Predictions of a model fitted to DFT for real and hypothetical materials (not first-principles results)

| Crystal | Symmetry | System | Functional | Remark | Transition level above valence band (+1/0) [eV] |
|---|---|---|---|---|---|
| Ca4SiN4 | P21/c, monoclinic | Dy incorporated on the Ca sublattice (Dy_Ca) | ML-DFT-HSE06 | further charges may be stable; 4f levels left out | 2.4 |
| AgGaS2 | I-42d | Si on Ga's site | ML-DD-RSH-CAM | further charges may be stable | 2.8 |
| Mg2VN3 | Cmc21 | V vacancy | ML-DFT-HSE06 | further charges may be stable | 2.2 |
| SrIn2S4 | Fddd, orthorhombic | Sn incorporated on the In sublattice (Sn_In) | ML-r2SCAN+rVV10 with HSE06 band edges | further charges may be stable | 2.4 |
| K2TcO4 | C2/m, monoclinic | Tc self-interstitial (Tc_i) | ML-r2SCAN with HSE06 band edges | further charges may be stable | 1.4 |
| Ag2BaSiSe2S2 | Pmn21, orthorhombic | Cd incorporated on the Ag sublattice (Cd_Ag) | ML-r2SCAN with HSE06 band edges | further charges may be stable | 1.8 |
| GdAlTeO6 | P-31c, trigonal | Te vacancy (V_Te) | ML-DFT-HSE06 | further charges may be stable | 2.2 |
| Na4GaRh3S8 | R-3m, rhombohedral | Na self-interstitial (Na_i) | ML-DFT-HSE06 | further charges may be stable | 1.9 |
| Sr3P14 | P21/c, monoclinic | C incorporated on the P sublattice (C_P) | ML-r2SCAN with HSE06 band edges | further charges may be stable | 0.7 |
| Y3BS6 | Cmc21, orthorhombic | C incorporated on the B sublattice (C_B) | ML-DFT-HSE06 | further charges may be stable | 1.7 |
| Sr5Bi2OS | P4/mmm | interstitial O | ML-DFT-HSE06 | further charges may be stable | 0.0 |
| ordered Ga0.25Al0.75N | Cm, monoclinic | Si incorporated on the Ga sublattice (Si_Ga) | ML-DFT-HSE06 | further charges may be stable | 4.9 |
| CsPa3O2N4 | P-3m1, trigonal | Nb incorporated on the Pa sublattice (Nb_Pa) | ML-DFT-HSE06 | further charges may be stable | 2.1 |
| AgInTeS | Cc | Tm on Ag's site | ML-r2SCAN+rVV10 with HSE06 band edges | further charges may be stable; 4f levels left out | 1.1 |
| Rb3AuGe4 | Pmmn, orthorhombic | vanadium incorporated on the Ge sublattice | ML-r2SCAN with HSE06 band edges | further charges may be stable | 0.3 |
| C6H20N2S6 | P2/c, monoclinic | S vacancy (V_S) | ML-DD-RSH-CAM | further charges may be stable | 1.2 |
| TlAlCoS3 | P21/m, monoclinic | Ti incorporated on the Al sublattice (Ti_Al) | ML-r2SCAN with HSE06 band edges | further charges may be stable | 0.9 |
| ordered Mg0.2Cd0.8S | I-4, tetragonal | Al incorporated on the Mg sublattice (Al_Mg) | ML-r2SCAN+rVV10 with HSE06 band edges | further charges may be stable | 2.5 |
| InGa2N3 | Cmc21, orthorhombic | Bi incorporated on the Ga sublattice (Bi_Ga) | ML-DFT-HSE06 | further charges may be stable | 1.4 |
| Ca2Mg3Nb4As2O20 | R-3m, rhombohedral | Li incorporated on the Mg sublattice (Li_Mg) | ML-DFT-HSE06 | further charges may be stable | 0.6 |
| C10H9NO3S | P-1, triclinic | H on the N site (H_N) | ML-r2SCAN with HSE06 band edges | further charges may be stable | 0.6 |
| LiInW2O8 | C2/c, monoclinic | Li on the O site (Li_O) | ML-DD-RSH-CAM | further charges may be stable | 4.7 |
| Mg2SbN3 | Cmc21, orthorhombic | Li incorporated on the Mg sublattice (Li_Mg) | ML-DD-RSH-CAM | further charges may be stable | 0.8 |
| Al2HfSe5 | C2/m, monoclinic | F incorporated on the Se sublattice (F_Se) | ML-DFT-HSE06 | further charges may be stable | 1.5 |